Estimated by a model fitted to DFT

1. marcasite-type CuSe₂(010)/ferroelectric orthorhombic ZrO₂(100) junction: estimated r2SCAN+rVV10 (remark: this method failed a lab check: work of separation) work of separation 0.42 J/m²
2. orthorhombic Pt₃Ge₂(100)/δ-Ni₂Si(100) junction: estimated r2SCAN+rVV10 work of separation 3.6 J/m²